ML estimates.

monoclinic Ag₂MgCa₈ (Cm) by ML-r2SCAN → resistivity times mean free path 26.8 ×10⁻¹⁶ Ω m²